Estimated by a model fitted to DFT

Crystal  Theory  Remark  Result
hexagonal TaB2(10-12) on top of cubic TiRu(110)  surrogate r2SCAN+rVV10  -  ideal work of separation (W_sep) 4.49 J m-2
hexagonal Tc(10-10) on top of hexagonal AlB2(0001)  surrogate r2SCAN+rVV10  -  ideal work of separation (W_sep) 4.47 J m-2
Ir(001) on WO2(111) (tugarinovite structure)  surrogate r2SCAN+rVV10  this method has passed no lab check, and failed one on pairs that react  separation work 2.45 J m-2
cubic SmRh(110) on top of cubic ZnTe(110)  surrogate r2SCAN+rVV10  this method failed a lab check: work of separation  ideal work of separation (W_sep) 1.52 J m-2
orthorhombic BaPd(010) on top of orthorhombic Ag3Sn(100)  surrogate r2SCAN+rVV10  -  ideal work of separation (W_sep) 1.16 J m-2
monoclinic Ta2Se3(10-1) on top of hexagonal TiSe(10-10)  surrogate r2SCAN+rVV10  -  ideal work of separation (W_sep) 0.39 J m-2
cubic LaNi2(110) on top of monoclinic ScTaO4(010)  surrogate r2SCAN+rVV10  this method failed a lab check: work of separation  ideal work of separation (W_sep) 1.26 J m-2
tetragonal Ta5Ge3(101) on top of cubic Pd3Sn(111)  surrogate r2SCAN+rVV10  -  ideal work of separation (W_sep) 3.13 J m-2
cubic FeNi3(100) on top of trigonal SrMg2N2(10-11)  surrogate r2SCAN+rVV10  this method failed a lab check: work of separation  ideal work of separation (W_sep) 1.21 J m-2
Fm-3m TiN(100) on R-3m Bi2Te2Se(0001)  surrogate r2SCAN+rVV10  this method failed a lab check: work of separation  ideal work of separation (W_sep) 0.57 J m-2
I41md NbAs(101) on R-3m Ba2PCl(0001)  surrogate r2SCAN+rVV10  this method failed a lab check: work of separation  ideal work of separation (W_sep) 0.84 J m-2
hexagonal Zr(10-10) on top of hexagonal Ti(10-11)  surrogate r2SCAN+rVV10  -  ideal work of separation (W_sep) 3.82 J m-2
cubic Ta(110) on top of rhombohedral AlF3(10-11)  surrogate r2SCAN+rVV10  this method failed a lab check: work of separation  ideal work of separation (W_sep) 1.18 J m-2
cubic YNi2(110) on top of tetragonal CdSnAs2(110)  surrogate r2SCAN+rVV10  this method failed a lab check: work of separation  ideal work of separation (W_sep) 2.71 J m-2
cubic ZnS(111)B on top of orthorhombic SrGa2Te4(010)  surrogate r2SCAN+rVV10  -  ideal work of separation (W_sep) 0.71 J m-2
P21/c MoO2(100) on P63/mmc CuScO2(10-10)  surrogate r2SCAN+rVV10  this method failed a lab check: work of separation  ideal work of separation (W_sep) 0.99 J m-2
orthorhombic BaMgF4(010) on top of tetragonal BaSrTi2O6(110) [perovskite (100)]  surrogate r2SCAN+rVV10  -  ideal work of separation (W_sep) 0.79 J m-2
hexagonal Hf2S(10-12) on top of cubic Na(110)  surrogate r2SCAN+rVV10  -  ideal work of separation (W_sep) 1.15 J m-2
hexagonal NbN(10-10) on top of cubic Cu2O(110)  surrogate r2SCAN+rVV10  this method failed a lab check: work of separation  ideal work of separation (W_sep) 1.39 J m-2
Tl(0001)/TiO2(101) (rutile type) stack  surrogate r2SCAN+rVV10  this method failed a lab check: a work of adhesion's change between two substrates  separation work 0.56 J m-2
cubic Ir(111) on top of hexagonal MnAs(10-10)  surrogate r2SCAN+rVV10  -  ideal work of separation (W_sep) 2.96 J m-2
hexagonal WC(10-11) on top of orthorhombic Ti6Ge5(010)  surrogate r2SCAN+rVV10  -  ideal work of separation (W_sep) 3.79 J m-2
tetragonal ZrH2(101) on top of tetragonal Ba2Nb5O9(001)  surrogate r2SCAN+rVV10  -  ideal work of separation (W_sep) 1.72 J m-2
I41md NbP(103) on I4/mcm Mo2B(211)  surrogate r2SCAN+rVV10  -  ideal work of separation (W_sep) 3.77 J m-2